crystal, symmetry, system, functional, result
CaSiP2, Fdd2, (100) surface, ML-r2SCAN, ionization potential (IP) 4.56 eV
orthorhombic NiTbS (101), Pnma, -, ML-r2SCAN, adsorption energy E_ads of F at the r2SCAN level -2.72 eV
monoclinic SnHfSe2O2, P21/m, -, ML-vdW-DF-cx, estimated band gap 0.25 eV
Ru9C8, P-31m, -, ML-r2SCAN, bulk modulus K 339 GPa